Values estimated by a neural network for materials that may not exist (not calculations):

[ML-r2SCAN+U] Zn2MnF6 [#136]: magnetisation = 0.124 T
[ML-r2SCAN+U] V3O7(OH) [#11]: largest atomic moment = 0.78 μB